Estimates, from a fitted model

Columns: ML-estimated high-frequency permittivity; ML-estimated melting point [kelvin]; ML-estimated formation enthalpy [eV atom⁻¹]; ML-estimated average atomic volume [Å³]; ML-estimated Debye characteristic temperature [K]
Al<sub>3</sub>TlSe<sub>5</sub> = 5.6, 1100, -0.96, 26.8, 190
Mg0.94Ni0.06O = 3.01, 2700, -2.98, 9.29, 930
P<sub>3</sub>Ru (No. 204) = 14.9, 1700, -0.58, 15.20, 570
Al<sub>0.64</sub>In<sub>0.36</sub>N = 4.79, 2100, -1.05, 12.00, 630
LaY3S6 = 6.4, 1900, -2.40, 23.5, 310
YH<sub>1.5</sub>F<sub>1.5</sub> = 3.35, 1300, -2.58, 11.28, 460
Sb1.88Cr0.12Te3 = 42.8, 840, -0.13, 31.4, 160
YHfO3 = 4.43, 2700, -3.75, 12.78, 440